Machine-learning estimates, not calculations

When Cl on Si's site next to S on C's site in 4H-SiC [P63mc] is calculated with surrogate HSE (remark: shallow levels aren't counted), the transition level above valence band (+3/+2) is 0.92 eV. We ran surrogate HSE on the complex formed by an Al-for-Hf substitution and interstitial vanadium in monoclinic HfO2 [P2_1/c] (remark: shallow levels aren't counted) and found that its transition level above valence band (0/-1) is 4.4 eV.